Estimates, from a fitted model

# ML-estimated lattice parameter a [Angstrom]
RbEuFe4P4 (P4/mmm, No. 123): 3.898
Bi2Te2O (R-3m, No. 166): 4.209
Nd0.5Y0.5 (R-3m, No. 166): 3.679
Ca2BrN (R-3m, No. 166): 3.678
K0.1Tl0.9InS2.04 (I4/mcm, No. 140): 7.05
Ti2Rb3Cl9 (P63/m, No. 176): 8.05
Nb3DyBa3O12 (R-3m, No. 166): 5.682
Fe3Sb (Pm-3m, No. 221): 4.240